Output of a DFT surrogate for real and hypothetical materials (not calculations)

At the ML model of the study of a defect (r²SCAN+rVV10, against HSE06's band edges) level, interstitial H in B24SbAs23 (P31m) (remark: further charges may be stable) shows a defect's formation energy in mid-gap, under the growth that favours it of 2.5 eV.

According to ML-r²SCAN+rVV10 with HSE06 band edges, the point defect F_Se in MgHgCd2Se4 (I-42m) (growth conditions giving the lowest defect formation energy) (remark: further charges may be stable) has a formation energy with Fermi level in mid gap of 1.5 eV.